Estimates from a network trained on simulations (not simulated directly)

1. Im-3m Nb(110) on Pc Ag2ZnSiS4(010): ML-r²SCAN+rVV10 with HSE06 band edges (remark: this method failed a lab check) hole barrier 2.03 eV
2. Na2MgBr4 (I-42m): ML-r²SCAN + spin-orbit coupling r2SCAN gap with the coupling 4.76 eV